Values estimated by a neural network for possibly hypothetical materials.

We ran ML-r2SCAN+rVV10 with HSE06 band edges on the As (0001)/monolayer α-In₂Se₃ (octahedral In down) junction (remark: this method failed a lab check) and found that its n-type Schottky barrier height is -0.32 eV.